Surrogate-model predictions

Compound  Space group  System  Theory  Result
zinc-blende GaSb  -  antimony-tin pair (Sb<sub>Ga</sub>–Sn<sub>Ga</sub>)  ML-predicted HSE06 hybrid DFT  complex binding energy (positive means attraction) for (Sb<sub>Ga</sub>–Sn<sub>Ga</sub>)<sup>•••</sup> formed from Sb<sub>Ga</sub><sup>••</sup> + Sn<sub>Ga</sub><sup>•</sup> -0.49 eV
beta-Si<sub>3</sub>N<sub>4</sub>  -  hafnium-vacancy pair (Hf<sub>Si</sub>–V<sub>Si</sub>)  ML-HSE06 hybrid DFT  complex binding energy (positive means attraction) for (Hf<sub>Si</sub>–V<sub>Si</sub>)′ formed from Hf<sub>Si</sub><sup>×</sup> + V<sub>Si</sub>′ 1.49 eV
antiferrodistortive TiSrO<sub>3</sub>  -  copper-hydrogen pair (Cu<sub>i</sub>–H<sub>i</sub>)  ML-HSE06 hybrid DFT  complex binding energy (positive means attraction) for neutral pair from neutral constituents 0.04 eV
2H-WS<sub>2</sub>  P6<sub>3</sub>/mmc  vacancy-potassium pair (V<sub>S</sub>–K<sub>i</sub>)  ML-HSE06 hybrid DFT  complex binding energy (positive means attraction) for (V<sub>S</sub>–K<sub>i</sub>)<sup>•</sup> formed from V<sub>S</sub><sup>×</sup> + K<sub>i</sub><sup>•</sup> 0.38 eV